Machine-learning estimates, not calculations

When Ca(001) on NiSi(011) (MnP structure) is calculated with surrogate r2SCAN+rVV10 (remark: this method has passed no lab check, and failed one on pairs that react), the work of separation W_sep is 2.36 J/m^2.
When Pm-3m TiRe(110) on Fdd2 Ag2O3(010) is calculated with surrogate r2SCAN+rVV10 (remark: this method failed a lab check: work of separation), the work of separation W_sep is 9.04 J/m^2.
When Ti2GaC(0001) on YIr2(110) is calculated with surrogate r2SCAN+rVV10, the work of separation W_sep is 4.92 J/m^2.
When Ti(0001) on BeS(100) is calculated with surrogate r2SCAN+rVV10 (remark: this method failed a lab check: work of separation), the work of separation W_sep is 2.18 J/m^2.
When P6/mmm ThIr5(0001) on Fm-3m HfB12(111) is calculated with surrogate r2SCAN+rVV10, the work of separation W_sep is 6.36 J/m^2.
We ran surrogate r2SCAN+rVV10 on I4/m CsAgO(110) on P2/c YTaO4(001) and found that its work of separation W_sep is 0.45 J/m^2.
When V(110) on LiPd(10-11) is calculated with surrogate r2SCAN+rVV10, the work of separation W_sep is 3.25 J/m^2.
We ran surrogate r2SCAN+rVV10 on MgAg(111) on TiB2(0001) and found that its work of separation W_sep is 3.24 J/m^2.
When TaO2(110) on YPt2(111) is calculated with surrogate r2SCAN+rVV10, the work of separation W_sep is 2.61 J/m^2.
When F-43m AgI(110) on Pm-3m LaAlO3(110) is calculated with surrogate r2SCAN+rVV10, the work of separation W_sep is 0.48 J/m^2.
When V3B2(100) on La2O2S(0001) is calculated with surrogate r2SCAN+rVV10 (remark: this method failed a lab check: work of separation), the work of separation W_sep is 1.71 J/m^2.
We ran surrogate r2SCAN+rVV10 on tetragonal ZrO2(101) on SnS2(0001) and found that its work of separation W_sep is 0.47 J/m^2.
When Cmcm BaPd(010) on R-3m Y2C(10-14) is calculated with surrogate r2SCAN+rVV10, the work of separation W_sep is 0.85 J/m^2.
We ran surrogate r2SCAN+rVV10 on Ni(100) on Ti2C(100) and found that its work of separation W_sep is 4.14 J/m^2.
When Pb(111) on CaCO3(10−14) is calculated with surrogate r2SCAN+rVV10 (remark: this method failed a lab check: a work of adhesion's change between two substrates), the work of separation W_sep is 0.35 J/m^2.
We ran surrogate r2SCAN+rVV10 on ScSb(100) on ThGe(100) and found that its work of separation W_sep is 1.76 J/m^2.
When Fm-3m Pb(100) on P4/mmm TaRu(110) is calculated with surrogate r2SCAN+rVV10, the work of separation W_sep is 2.41 J/m^2.
When hexagonal Co(10-10) on KH(100) is calculated with surrogate r2SCAN+rVV10 (remark: this method failed a lab check: work of separation), the work of separation W_sep is 1.45 J/m^2.
We ran surrogate r2SCAN+rVV10 on Ir3Si(001) on AlGa3N4(010) [wurtzite (11-20)] (remark: this method failed a lab check: work of separation) and found that its work of separation W_sep is 3.15 J/m^2.
We ran surrogate r2SCAN+rVV10 on PbSe(100) on NaCl(100) and found that its work of separation W_sep is 0.26 J/m^2.
When Hf2S(0001) on TiO2(100) (P42/mnm) is calculated with surrogate r2SCAN+rVV10 (remark: this method failed a lab check: work of separation), the work of separation W_sep is 3.12 J/m^2.
We ran surrogate r2SCAN+rVV10 on LiPd(0001) on Ge2As2Te5(0001) (remark: this method failed a lab check: work of separation) and found that its work of separation W_sep is 2.15 J/m^2.
We ran surrogate r2SCAN+rVV10 on Ti5Si3(10-10) on PaIr3(100) and found that its work of separation W_sep is 5.39 J/m^2.
We ran surrogate r2SCAN+rVV10 on FePt(100) on NaMgF3(001) (remark: this method failed a lab check: work of separation) and found that its work of separation W_sep is 0.74 J/m^2.